{"compound": "Cr9Te8", "space_group": "P1", "method": "ML-r2SCAN meta-GGA", "shear modulus [GPa]": 21}
{"compound": "CaRuGa2Al", "space_group": "I-4m2", "method": "ML-r2SCAN meta-GGA", "shear modulus [GPa]": 38}